- junction between In0.8125Al0.1875As0.5Sb0.5 and InP, (001) orientation, at the in-plane lattice constant of In0.125Al0.875Sb: ML-HSE06 + SOC (remark: this method failed a lab check) CBO (InP relative to In0.8125Al0.1875As0.5Sb0.5) -0.1 eV
- junction between GaSb0.6875As0.3125 and GaAs, (001) orientation, at the in-plane lattice constant of InP: ML-HSE06 + SOC (remark: this method failed a lab check) CBO (GaAs relative to GaAs0.3125Sb0.6875) -0.3 eV
- junction between Ga0.5In0.5As and In0.25Al0.75As0.6875Sb0.3125, (001) orientation, at the in-plane lattice constant of In0.25Al0.75Sb: ML-HSE06 + SOC (remark: this method failed a lab check) CBO (In0.25Al0.75As0.6875Sb0.3125 relative to In0.5Ga0.5As) 0.9 eV
- junction between In0.1875Al0.8125As0.625P0.375 and Ge0.34375Si0.65625, (110) orientation, at the in-plane lattice constant of InP: ML-HSE06 + SOC (remark: this method failed a lab check) CBO (Si0.65625Ge0.34375 relative to In0.1875Al0.8125As0.625P0.375) -0.6 eV
- In0.375Ga0.625As/In0.3125Al0.6875As0.9375P0.0625 on InAs(001): ML-HSE06 + SOC (remark: this method failed a lab check) CBO (In0.3125Al0.6875As0.9375P0.0625 relative to In0.375Ga0.625As) 0.8 eV
- junction between Ge0.5Si0.5 and Ge0.6875Si0.3125, (001) orientation, at the in-plane lattice constant of Si0.21875Ge0.78125: ML-HSE06 + SOC (remark: this method failed a lab check) CBO (Si0.3125Ge0.6875 relative to Si0.5Ge0.5) 0.2 eV
- junction between In0.4375Ga0.5625As0.625P0.375 and AlSb0.25As0.75, (001) orientation, at the in-plane lattice constant of GaAs: ML-HSE06 + SOC (remark: this method failed a lab check) CBO (AlAs0.75Sb0.25 relative to In0.4375Ga0.5625As0.625P0.375) 0.2 eV
- junction between CdSe and Ga0.9375Al0.0625Sb, (110) orientation, at the in-plane lattice constant of InP: ML-HSE06 + SOC (remark: this method failed a lab check) CBO (Al0.0625Ga0.9375Sb relative to CdSe) 0.8 eV
- junction between InAs and In0.25Al0.1875Ga0.5625As0.25Sb0.75, (001) orientation, at the in-plane lattice constant of In0.875Ga0.125As: ML-HSE06 + SOC (remark: this method failed a lab check) CBO (In0.25Al0.1875Ga0.5625As0.25Sb0.75 relative to InAs) 0.8 eV
- junction between Ga0.5In0.5P and Ga0.5625In0.4375P, (110) orientation, at the in-plane lattice constant of GaAs: ML-HSE06 + SOC (remark: this method failed a lab check) CBO (In0.4375Ga0.5625P relative to In0.5Ga0.5P) 0.0 eV
- junction between In0.5Al0.0625Ga0.4375As and Cd0.5Hg0.5S, (001) orientation, at the in-plane lattice constant of In0.5Al0.5As0.375P0.625: ML-HSE06 + SOC (remark: this method failed a lab check) CBO (Hg0.5Cd0.5S relative to In0.5Al0.0625Ga0.4375As) -0.6 eV
- junction between Mg0.625Cd0.375Te and Cd0.375Hg0.625Te, (110) orientation, at the in-plane lattice constant of CdTe: ML-HSE06 + SOC (remark: this method failed a lab check) CBO (Hg0.625Cd0.375Te relative to Cd0.375Mg0.625Te) -1.3 eV
- Zn0.625Mg0.375Se0.3125Te0.6875/In0.0625Ga0.9375Sb on Al0.8125Ga0.1875Sb(001): ML-HSE06 + SOC (remark: this method failed a lab check) CBO (In0.0625Ga0.9375Sb relative to Zn0.625Mg0.375Se0.3125Te0.6875) -0.5 eV
- junction between InAs and Ge0.40625Si0.59375, (110) orientation, at the in-plane lattice constant of Si0.5Ge0.5: ML-HSE06 + SOC (remark: this method failed a lab check) CBO (Si0.59375Ge0.40625 relative to InAs) 0.5 eV
- In0.6875Al0.3125P/Al0.4375Ga0.5625As0.0625Sb0.9375 on GaAs0.8125P0.1875(001): ML-HSE06 + SOC (remark: this method failed a lab check) CBO (Al0.4375Ga0.5625As0.0625Sb0.9375 relative to In0.6875Al0.3125P) -0.2 eV
- GaAs0.25Sb0.75/AlSb on GaAs0.6875P0.3125(001): ML-HSE06 + SOC (remark: this method failed a lab check) CBO (AlSb relative to GaAs0.25Sb0.75) -0.3 eV
- junction between In0.375Ga0.625As0.0625Sb0.9375 and In0.6875Al0.0625Ga0.25As, (001) orientation, at the in-plane lattice constant of In0.25Al0.75As: ML-HSE06 + SOC (remark: this method failed a lab check) CBO (In0.6875Al0.0625Ga0.25As relative to In0.375Ga0.625As0.0625Sb0.9375) -0.5 eV
- junction between GaAs and In0.125Ga0.875As0.875Sb0.125, (001) orientation, at the in-plane lattice constant of InP: ML-HSE06 + SOC (remark: this method failed a lab check) CBO (In0.125Ga0.875As0.875Sb0.125 relative to GaAs) -0.1 eV
- junction between Ga0.5In0.5As and In0.3125Al0.6875As0.0625P0.9375, (001) orientation, at the in-plane lattice constant of InP: ML-HSE06 + SOC (remark: this method failed a lab check) CBO (In0.3125Al0.6875As0.0625P0.9375 relative to In0.5Ga0.5As) 0.5 eV
- junction between Ge0.53125Si0.46875 and Si0.71875Ge0.15625Sn0.125, (110) orientation, at the in-plane lattice constant of Ge: ML-HSE06 + SOC (remark: this method failed a lab check) CBO (Si0.71875Ge0.15625Sn0.125 relative to Si0.46875Ge0.53125) -0.1 eV
- junction between Ga0.6875Al0.3125Sb and GaP0.875As0.125, (001) orientation, at the in-plane lattice constant of InP: ML-HSE06 + SOC (remark: this method failed a lab check) CBO (GaAs0.125P0.875 relative to Al0.3125Ga0.6875Sb) -0.5 eV
- junction between In0.1875Ga0.8125As0.5625P0.4375 and Ga0.75Al0.25As, (001) orientation, at the in-plane lattice constant of GaAs: ML-HSE06 + SOC (remark: this method failed a lab check) CBO (Al0.25Ga0.75As relative to In0.1875Ga0.8125As0.5625P0.4375) 0.1 eV
- junction between GaAs and GaP, (110) orientation, at the in-plane lattice constant of AlAs: ML-HSE06 + SOC (remark: this method failed a lab check) CBO (GaP relative to GaAs) 0.1 eV
- junction between Cd0.6875Hg0.3125S and ZnTe0.5S0.5, (001) orientation, at the in-plane lattice constant of Hg0.25Zn0.75Se: ML-HSE06 + SOC (remark: this method failed a lab check) CBO (ZnS0.5Te0.5 relative to Hg0.3125Cd0.6875S) 1.5 eV